# ML estimates (not simulated directly)

Task: estimate the ML-r2SCAN+rVV10 with HSE06 band edges result for indium arsenide (110)/Ca$_3$SnO(100).
Answer: barrier height for holes going from InAs to Ca$_3$SnO -1.2 eV

Task: estimate the ML-r2SCAN+rVV10 with HSE06 band edges result for silica(110) (I$\bar{4}$2d)/silica(100) (I$\bar{4}$2d), fit 2.
Answer: barrier height for holes going from the film to the substrate -0.1 eV

Q: What does ML-r2SCAN+rVV10 with HSE06 band edges give for magnesium bismuthate (110)/lutetium titanate (110)?
A: The barrier height for holes going from Bi$_2$MgO$_6$ to Lu$_2$Ti$_2$O$_7$ is -0.6 eV.

Q: What does ML-r2SCAN+rVV10 with HSE06 band edges give for Fm-3m PbS(100) on R-3m RbDyO2(10-14) (remark: 4f levels left out)?
A: The barrier height for holes going from PbS to RbDyO$_2$ is 1.9 eV.